ML-r2SCAN+U and HSE06 gives CeNO₃F (No. 190) a refractive index of 1.88.
ML-r2SCANh, of the electrons alone, at long wavelengths predicts that In2Te4O11 (P21/c) has a refractive index of 2.03.
ML-r2SCAN gives copper tin plutonium sulfide (CuSnPuS₃) (No. 8) a refractive index of 3.15.
ML-HSE06 predicts that AgCSeO₃F₃ (No. 148) has a refractive index of 1.621.
ML-r2SCAN and HSE06 predicts that RaIrSeO6 (P312) has a refractive index of 2.07.
ML-r2SCAN and r2SCAN+rVV10 gives ordered LiGaTe₁.₅S₀.₅ (No. 5) a refractive index of 2.49.
ML-HSE06 predicts that gallium fluoride (GaF₃) (No. 63) has a refractive index of 1.420.
ML-r2SCAN and r2SCAN+rVV10 gives ZnSnAsP (I212121) a refractive index of 3.45.